(001)-oriented DyCuCe₂O₈ surface (P1̄), from the bulk band edges by ML-r²SCAN (remark: 4f levels left out) → valence band maximum below the vacuum level 6.65 eV
Sr₂YMnO₅ (P2₁/m), Sr_Mn + Mn_Sr antisite pair, charge: 0 by ML-r²SCAN → energy required to interchange two atoms on nearby lattice sites 3.27 eV
V₂C₆F₂O₄·2H₂O (C2/m) by ML-r²SCAN (remark: without LO-TO splitting) → top zone-centre optical mode 3372 cm-1
RbAcSiS₄ (P2₁/m), Cl interstitial by an ML model of the study of a defect (r²SCAN+rVV10, against HSE06's band edges) (remark: further charges may be stable) → mid-gap defect formation energy in the most favourable chemical-potential limit 1.42 eV
(100)-oriented Ir₂CoGa surface (Fm3̄m) by ML-r²SCAN → work function 4.60 eV
a-HfO₂–Co₃Pd interface by ML-r²SCAN (remark: a learned potential made the glass; this method failed a lab check) → metal gate effective work function 4.44 eV
Li₃Ca₃InP₄ (P2), Zr interstitial by an ML model of the study of a defect (r²SCAN+rVV10, against HSE06's band edges) (remark: further charges may be stable) → mid-gap defect formation energy in the most favourable chemical-potential limit 3.56 eV
CuCoCrO₄ (Pnma) by ML-r²SCAN+U+rVV10 → ΔH_f -1.47 eV atom⁻¹
monoclinic Zn₃Mo₂O₉(101) on a cubic ZnSe(110) substrate by ML-r²SCAN+rVV10 with HSE06 band edges → ΔE_v (Zn₃Mo₂O₉ relative to ZnSe) -1.86 eV
(101̄0)-oriented Ra₂SrO₃ surface (P3̄m1), from the bulk band edges by ML-HSE → valence band maximum below the vacuum level 3.92 eV
film of orthorhombic Mo₂C(010) on cubic Mo₃Ga(111) by ML-r²SCAN+rVV10 (remark: this method failed a lab check) → ideal work of separation (W_sep) 5.44 J m-2
amorphous Si89Ta11 oxide by ML-r²SCAN+rVV10 (remark: a learned potential made the glass) → mass density 2.80 g/cc